Estimated by a model fitted to DFT

## alpha-Al2O3, As-on-O substitution paired with a Ba-on-Al substitution
ML-estimated HSE06 results
remark: shallow levels aren't counted
(−/2−) level relative to the valence band maximum: 4.48 eV

## tetragonal SrTiO3, F-on-O substitution paired with a Fe-on-Ti substitution
ML-estimated HSE06 results
remark: shallow levels aren't counted
(2+/+) level relative to the valence band maximum: 0.75 eV

## C [No. 227], substitutional O atom paired with a substitutional Zn atom
surrogate HSE06 results
remark: shallow levels aren't counted
(0/−) level relative to the valence band maximum: 2.16 eV

## InGaZnO4 [P2/m], Zr on Zn's site next to interstitial O, an ordered alloy
surrogate HSE06 results
remark: shallow levels aren't counted
(2+/0) level relative to the valence band maximum: 1.75 eV

## monoclinic HfO2 [P21/c], Be on Hf's site next to a vacancy of O
ML-predicted HSE06 results
E_bind (positive if bound) for neutral defects: 7.14 eV

## HfZrO4 [Pc], I on O's site next to interstitial O, an ordered alloy
ML-HSE06 results
remark: shallow levels aren't counted
(3+/+) level relative to the valence band maximum: 1.34 eV

## h-BN, C-on-N substitution paired with an interstitial Ni atom
surrogate HSE06 results
remark: shallow levels aren't counted
(+/0) level relative to the valence band maximum: 1.98 eV

## MgO, Mg-vacancy-assisted migration of Mg-site Ge, q=0
ML-r2SCAN results
migration barrier: 2.64 eV